Neural-network predictions.

ML-r²SCAN predicts that Ru3Cd2Zn11 (Pm-3m) has a volumetric mass density of 8.6 g/cm^3. ML-r²SCAN predicts that Sn7CoSc3 (C2/m) has an rms band velocity at the Fermi level of 4.4 ×10⁵ m/s. ML-r²SCAN gives SnIn2S4 (Fd-3m) a frequency of the highest phonon mode of 306 cm-1. ML-r2SCAN shifted to the HSE06 gap gives Tl9YLa2Si10O30 (R3m) a V-number of 26. ML-HSE06 gives the C_P defect in Hg2Ge2AsP3 (C2) (remark: further charges may be stable) a (1+/0) defect level below the bottom of the conduction band of 0.6 eV. ML-r²SCAN gives In3NiLu3Si2 (P-62m) a L* value of 77. ML-r²SCAN predicts that Ta5Ga2Ag (P1) has a N(EF) of 0.58 per eV per atom. ML-r²SCAN gives Mo2Sr3O9 (R-3c) an electron DOS effective mass of 8 mₑ.